tetragonal Hf₂TiNbN (P4/mmm, tetragonal) by ML-HSE -> predicted band gap 0.00 eV
CuZrCo2O6 (Cmmm) by ML-r²SCAN+U -> formation energy from the elements -1.83 eV per atom